formula & functional & remark & result \\
\hline
cubic ZrB$_{12}$ (100) on a tetragonal Ba$_{2}$OTe (001) substrate & ML-r2SCAN+rVV10 with HSE06 band edges & this method failed a lab check & n-type barrier height 0.62 eV \\
cubic Xe (100)/cubic Ge (110) interface, lattice match 4 & ML-r2SCAN+rVV10 with HSE06 band edges & - & valence band lineup (Xe measured from Ge) -3.65 eV \\
NiAl (110)/BiOI monolayer contact & ML-r2SCAN+rVV10 & - & unrelaxed work of separation W$_{sep}$ 0.29 J m⁻² \\
Pnma SrHfO3(010) on R-3m KErS2(0001) & ML-r2SCAN+rVV10 & this method failed a lab check & work of separation (WoS) 0.58 J m⁻² \\